Machine-learning estimates, not calculations

[ML-predicted r²SCAN+rVV10] RbIO₃(112̄0) [R3m] covered by CoSi(110) [P2₁3] (remark: this method failed a lab check: work of separation): separation work = 2.16 J/m²
[ML-predicted r²SCAN+rVV10] MgTiO₃(0001) [R3̄] covered by C(0001) [P6₃/mmc] (remark: this method failed a lab check: work of separation): separation work = 0.38 J/m²
[ML-predicted r²SCAN+rVV10] Cu₃NbSe₄(110) [P4̄3m] covered by Rb₂S(110) [Fm3̄m]: separation work = 1.16 J/m²
[ML-predicted r²SCAN+rVV10] RuAl(110) on NbC(001) (rock salt structure) (remark: this method has passed no lab check, and failed one on pairs that react): ideal work of separation (W_sep) = 2.98 J/m²
[ML-predicted r²SCAN+rVV10] NdCd(111) [Pm3̄m] covered by CuAu₃(111) [Pm3̄m]: separation work = 2.94 J/m²
[ML-predicted r²SCAN+rVV10] Ni₃C(011̄2) [R3̄c] covered by Co(111) [Fm3̄m]: separation work = 3.79 J/m²
[ML-predicted r²SCAN+rVV10] VH₂(111) [Fm3̄m] covered by MnIr(110) [P4/mmm]: separation work = 3.57 J/m²
[ML-predicted r²SCAN+rVV10] Cu₃Sn(001) [Pmmn] covered by Co₂MnSi(111) [Fm3̄m]: separation work = 3.2 J/m²
[ML-predicted r²SCAN+rVV10] Sc(0001) on Ta2O5(110) (B-type pentoxide structure) (remark: this method failed a lab check: a work of adhesion's change between two substrates): ideal work of separation (W_sep) = 2.75 J/m²
[ML-predicted r²SCAN+rVV10] La(001)–baryte-type BaSO₄(100) interface (remark: this method failed a lab check: a work of adhesion's change between two substrates): ideal work of separation (W_sep) = 0.92 J/m²
[ML-predicted r²SCAN+rVV10] Cu₃Ge(100) [Pmmn] covered by ZrTe(101̄0) [P6̄m2]: separation work = 0.76 J/m²
[ML-predicted r²SCAN+rVV10] CeO₂(111) [Fm3̄m] covered by LaPd₃(111) [Pm3̄m] (remark: this method failed a lab check: work of separation): separation work = 1.31 J/m²
[ML-predicted r²SCAN+rVV10] WSi₂(101) [I4/mmm] covered by ZrRu(110) [Pm3̄m]: separation work = 3.93 J/m²
[ML-predicted r²SCAN+rVV10] RbErO₂(0001) [R3̄m] covered by PtTe(0001) [R3̄m] (remark: this method failed a lab check: work of separation): separation work = 0.36 J/m²
[ML-predicted r²SCAN+rVV10] Mo₃Ge(100) [Pm3̄n] covered by TiSi₂(010) [Cmcm]: separation work = 4.63 J/m²
[ML-predicted r²SCAN+rVV10] Bi₂OS₂(001) [P4/nmm] covered by LaTe(100) [Fm3̄m] (remark: this method failed a lab check: work of separation): separation work = 1.31 J/m²